# Learned estimates of DFT results for possibly hypothetical materials

Calculations on ScVH8C8O4 (space group P-1) with ML-r2SCAN+rVV10 yield a distance to the next conduction band of 0.05 eV.

Calculations on SrMn2Ag2F12 (space group C2) with ML-DFT (r2SCAN) yield a distance to the next conduction band of 0.36 eV.

Calculations on B13H6F5N (space group P-1) with ML-r2SCAN+rVV10 yield a distance to the next conduction band of 0.30 eV.

With ML-r2SCAN+rVV10, we obtain for TaOF3 (space group P-421m) a distance to the next conduction band of 0.05 eV.

With ML-DFT (r2SCAN), we obtain for ArFr2SrCdAt6 (space group P21/m) a distance to the next conduction band of 0.76 eV.

With ML-r2SCAN+rVV10, we obtain for AgNaW2O8 (space group C2/m) a distance to the next conduction band of 2.43 eV.

With ML-r2SCAN+rVV10, we obtain for H21RhWC22Se4N2 (space group Cm) a distance to the next conduction band of 0.16 eV.

With ML-r2SCAN+rVV10, we obtain for H5As3O10 (space group P-1) a distance to the next conduction band of 1.35 eV.

Calculations on NbS2Cl2 (space group C2/m) with ML-r2SCAN+rVV10 yield a distance to the next conduction band of 0.50 eV.

Calculations on Rb2CaBr3Cl (space group Immm) with ML-r2SCAN+rVV10 yield a distance to the next conduction band of 0.66 eV.

With ML-r2SCAN+rVV10, we obtain for BiP3Te6 (space group P21/m) a distance to the next conduction band of 0.10 eV.

With ML-r2SCAN+rVV10, we obtain for C4H5N3S (space group P-1) a distance to the next conduction band of 0.07 eV.

Calculations on ZrCdI2N2O13 (space group P21) with ML-r2SCAN+rVV10 yield a distance to the next conduction band of 0.01 eV.

Calculations on C4H10BaN2O5 (space group P21) with ML-r2SCAN+rVV10 yield a distance to the next conduction band of 0.02 eV.

With ML-r2SCAN+rVV10, we obtain for C38H8F20Zr2N2O8 (space group P-1) a distance to the next conduction band of 0.56 eV.

With ML-r2SCAN+rVV10, we obtain for CrC3N3H6S6 (space group R-3) a distance to the next conduction band of 0.03 eV.

Calculations on La2TeO6 (space group P2/c) with ML-DFT (r2SCAN) yield a distance to the next conduction band of 0.25 eV.

Calculations on NaGeAs (space group P63mc) with ML-r2SCAN+rVV10 yield a distance to the next conduction band of 0.89 eV.

With ML-DFT (r2SCAN), we obtain for LiMgAl3H12 (space group Cccm) a distance to the next conduction band of 0.08 eV.

Calculations on Ba2CaSi3O9 (space group P4/mmm) with ML-DFT (r2SCAN) yield a distance to the next conduction band of 0.83 eV.

Calculations on ScAlMo2Sb2O12 (space group Cmmm) with ML-r2SCAN+rVV10 yield a distance to the next conduction band of 0.22 eV.

Calculations on K2SrTaO4F (space group Pnma) with ML-DFT (r2SCAN) yield a distance to the next conduction band of 0.29 eV.

Calculations on AgSrAlH6 (space group F-43m) with ML-DFT (r2SCAN) yield a distance to the next conduction band of 2.12 eV.

With ML-DFT (r2SCAN), we obtain for KNaCa2(BO3)2 (space group C2/m) a distance to the next conduction band of 1.37 eV.